Neural-network predictions for materials that may not exist (not simulated directly).

When Zr3Au4Ge6 (zirconium gold germanide) (I4/mmm) is calculated with ML-r²SCAN, the E_f is -0.4 eV/atom.